Crystal, Space group, Functional, Real dielectric function ε_1(633 nm)
CoAu5, C2/m, ML-r2SCAN meta-GGA, -11.8
SrZn3Al2, P6/mmm, ML-r2SCAN meta-GGA, -12.3
Y2In2CuAg intermetallic, No. 21, ML-r2SCAN meta-GGA, -4.3
ZrH2AgN, No. 123, ML-r2SCAN meta-GGA, 6.9
Pd3Cu2In intermetallic, No. 123, ML-r2SCAN meta-GGA, -8.5
Pd4InCu, C2/m, ML-r2SCAN meta-GGA, -8.2
BaBiPd2Ga2, P-3m1, ML-r2SCAN meta-GGA, -5.9
barium silicide (Ba2Si), No. 62, ML-r2SCAN meta-GGA, 8.3